Machine-learning estimates for materials that may not exist:

ML-r2SCAN with HSE06 band edges run on KCa4(BO3)3 (Ama2), point defect Dy_Ca, Δμ at the growth limit of lowest defect ΔHf (remark: further charges may be stable) finished: formation energy in the +1 charge state with the Fermi level at the valence band maximum = -4.0 eV
ML-r2SCAN with HSE06 band edges run on CaY2ZrO6 (R3), point defect Li_Ca, Δμ at the growth limit of lowest defect ΔHf (remark: further charges may be stable) finished: formation energy in the +1 charge state with the Fermi level at the valence band maximum = 1.3 eV
ML-r2SCAN with HSE06 band edges run on Sc3RhS6 (C2/c), point defect N_S, Δμ at the growth limit of lowest defect ΔHf (remark: further charges may be stable) finished: formation energy in the +1 charge state with the Fermi level at the valence band maximum = 3.1 eV
ML-r2SCAN with HSE06 band edges run on Sc4CO4 (Cmc21), point defect H_i, Δμ at the growth limit of lowest defect ΔHf (remark: further charges may be stable) finished: formation energy in the +1 charge state with the Fermi level at the valence band maximum = -0.7 eV
ML-r2SCAN+rVV10 with HSE06 band edges run on Mg3Al7BAs8 (I-42d), point defect Al_i, Δμ at the growth limit of lowest defect ΔHf (remark: further charges may be stable) finished: formation energy in the +1 charge state with the Fermi level at the valence band maximum = 1.4 eV
ML-r2SCAN with HSE06 band edges run on BaBiBS4 (C2/m), point defect Pb_Bi, Δμ at the growth limit of lowest defect ΔHf (remark: further charges may be stable) finished: formation energy in the +1 charge state with the Fermi level at the valence band maximum = -0.3 eV
ML-r2SCAN+rVV10 with HSE06 band edges run on Au3NbTe4 (P-43m), F on Te's site, in the growth that favours it most (remark: further charges may be stable) finished: formation energy in the +1 charge state with the Fermi level at the valence band maximum = 1.7 eV
ML-r2SCAN+rVV10 with HSE06 band edges run on BaHgSe2 (Pmc21), point defect La_Ba, Δμ at the growth limit of lowest defect ΔHf (remark: further charges may be stable) finished: formation energy in the +1 charge state with the Fermi level at the valence band maximum = -1.0 eV
ML-r2SCAN with HSE06 band edges run on enargite-type Cu3PSe4, point defect H_i, Δμ at the growth limit of lowest defect ΔHf (remark: further charges may be stable) finished: formation energy in the +1 charge state with the Fermi level at the valence band maximum = 1.3 eV
ML-r2SCAN+rVV10 with HSE06 band edges run on YPSe3S (P-1), point defect N_Se, Δμ at the growth limit of lowest defect ΔHf (remark: further charges may be stable) finished: formation energy in the +1 charge state with the Fermi level at the valence band maximum = 1.4 eV
ML-r2SCAN with HSE06 band edges run on Y2TiO5 (Pnma), point defect H_i, Δμ at the growth limit of lowest defect ΔHf (remark: further charges may be stable) finished: formation energy in the +1 charge state with the Fermi level at the valence band maximum = -1.9 eV
ML-r2SCAN+rVV10 with HSE06 band edges run on Cd3TeS2 (Fdd2), N on Te's site, in the growth that favours it most (remark: further charges may be stable) finished: formation energy in the +1 charge state with the Fermi level at the valence band maximum = 4.0 eV
ML-r2SCAN with HSE06 band edges run on K2TeO3 (P-3), point defect I_Te, Δμ at the growth limit of lowest defect ΔHf (remark: further charges may be stable) finished: formation energy in the +1 charge state with the Fermi level at the valence band maximum = -1.0 eV
ML-r2SCAN+rVV10 with HSE06 band edges run on AgAl3As2Te2 (P-4m2), point defect O_As, Δμ at the growth limit of lowest defect ΔHf (remark: further charges may be stable) finished: formation energy in the +1 charge state with the Fermi level at the valence band maximum = 2.6 eV
ML-r2SCAN with HSE06 band edges run on CuInSe2 (I-42d), point defect Mn_Cu, Δμ at the growth limit of lowest defect ΔHf (remark: further charges may be stable) finished: formation energy in the +1 charge state with the Fermi level at the valence band maximum = -0.6 eV
ML-r2SCAN with HSE06 band edges run on Cd2MgWO6 (Fm-3m), point defect Cl_O, Δμ at the growth limit of lowest defect ΔHf (remark: further charges may be stable) finished: formation energy in the +1 charge state with the Fermi level at the valence band maximum = -0.9 eV